Estimates for ideal, clean interfaces

Ce(001) bonded to Li-ended LiAlO₂(101) was studied in ML-predicted r2SCAN+rVV10 (remark: this method failed a lab check: a work of adhesion's change between two substrates), where its interface separation energy equals 1.05 J m⁻². Fm-3m NaBr(100) on R-3m KErS2(0001) was studied in ML-predicted r2SCAN+rVV10, where its work of separation per unit area equals 0.21 J m⁻².